compound & space group & functional & result \\
\hline
NaCa2GdSnGeBr12 & P-1 & ML-r2SCAN+rVV10 & magnetisation 0.163 T \\
Sc$_{3}$MgH & No. 167 & ML-DFT-r2SCAN & elastic constant (C11) 115 GPa \\